orthorhombic sodium calcium oxide Na₂CaO₂ [Cmcm] | ML-HSEsol | predicted energy gap: 4.0 eV
monoclinic Cu1 Na2 O7 P2 [C2/c] | ML-hybrid DFT (HSE06) | predicted energy gap: 4.4 eV